orthorhombic CaAg(010) grown on hexagonal AlN(0001)A by ML-r2SCAN+rVV10 (remark: this method failed a lab check) => W_sep 2.05 J/m²